| Crystal | Theory | Remark | Estimated optical band gap Eg from the Tauc plot [eV] |
|---|---|---|---|
| glassy SnS (atomic ratio Sn:S = 28:72) | ML-r²SCAN with HSE06's shift | a learned potential made the glass; this method failed a lab check | 1.5 |
| glassy Si–Al–O–N (28.1 at.% Si, 10.9 at.% Al, 37.8 at.% O and 23.2 at.% N) | ML-r²SCAN with HSE06's shift | a learned potential made the glass; this method failed a lab check | 5.4 |
| glassy W–Ti–O–N (26.5 at.% W, 2 at.% Ti, 47.2 at.% O and 24.3 at.% N) | ML-r²SCAN with HSE06's shift | a learned potential made the glass; this method failed a lab check | 3.1 |
| glassy WSbS (atomic ratio W:Sb:S = 35:42:23) | ML-r²SCAN with HSE06's shift | a learned potential made the glass; this method failed a lab check | 1.4 |
| glassy Al23.6Hf11.1Nb2.2O63.1 | ML-r²SCAN with HSE06's shift | a learned potential made the glass; this method failed a lab check | 4.6 |
| amorphous Si79Al15Ca6 oxynitride with 45% N | ML-r²SCAN with HSE06's shift | a learned potential made the glass; this method failed a lab check | 5.3 |
| glassy TiInSe (atomic ratio Ti:In:Se = 25:10:65) | ML-r²SCAN with HSE06's shift | a learned potential made the glass; this method failed a lab check | 1.6 |
| glassy Si17.4La13.5Ge4.6O64.4 | ML-r²SCAN with HSE06's shift | a learned potential made the glass; this method failed a lab check | 6.2 |
| glassy InTeSe (atomic ratio In:Te:Se = 26:45:29) | ML-r²SCAN with HSE06's shift | a learned potential made the glass; this method failed a lab check | 0.9 |
| glassy P–Si–Sc–O–N (24 at.% P, 8.1 at.% Si, 3.2 at.% Sc, 32.4 at.% O and 32.4 at.% N) | ML-r²SCAN with HSE06's shift | a learned potential made the glass; this method failed a lab check | 4.7 |
| glassy W21.3Si5O73.8 | ML-r²SCAN with HSE06's shift | a learned potential made the glass; this method failed a lab check | 4.0 |
| glassy Ti22.4Zr5.6Sr4.9Hf2.1O65 | ML-r²SCAN with HSE06's shift | a learned potential made the glass; this method failed a lab check | 4.2 |
| glassy SnSe (atomic ratio Sn:Se = 27:73) | ML-r²SCAN with HSE06's shift | a learned potential made the glass; this method failed a lab check | 1.2 |
| amorphous Zr75La25 oxynitride with 40% N | ML-r²SCAN with HSE06's shift | a learned potential made the glass; this method failed a lab check | 3.2 |
| glassy Si–Ta–O–N (36.4 at.% Si, 4.5 at.% Ta, 8.9 at.% O and 50.2 at.% N) | ML-r²SCAN with HSE06's shift | a learned potential made the glass; this method failed a lab check | 3.6 |
| glassy GaSiS (atomic ratio Ga:Si:S = 64:23:13) | ML-r²SCAN with HSE06's shift | a learned potential made the glass; this method failed a lab check | 1.0 |
| glassy GeSiTe (atomic ratio Ge:Si:Te = 83:4:13) | ML-r²SCAN with HSE06's shift | a learned potential made the glass; this method failed a lab check | 0.4 |
| glassy Ta26.5Bi2.9O70.6 | ML-r²SCAN with HSE06's shift | a learned potential made the glass; this method failed a lab check | 4.5 |
| glassy Pb24.9Bi13.3La3.6Ge2.7O55.6 | ML-r²SCAN with HSE06's shift | a learned potential made the glass; this method failed a lab check | 2.8 |
| amorphous La43B31Sr26 oxide | ML-r²SCAN with HSE06's shift | a learned potential made the glass; this method failed a lab check | 5.4 |
| amorphous Ta55Al29Ba16 oxynitride with 49% N | ML-r²SCAN with HSE06's shift | a learned potential made the glass; this method failed a lab check | 3.4 |
| glassy ZnAsTe (atomic ratio Zn:As:Te = 36:18:46) | ML-r²SCAN with HSE06's shift | a learned potential made the glass; this method failed a lab check | 1.2 |
| glassy SiSbTeSe (atomic ratio Si:Sb:Te:Se = 30:29:28:13) | ML-r²SCAN with HSE06's shift | a learned potential made the glass; this method failed a lab check | 0.8 |
| glassy GeTeS (atomic ratio Ge:Te:S = 31:30:39) | ML-r²SCAN with HSE06's shift | a learned potential made the glass; this method failed a lab check | 1.0 |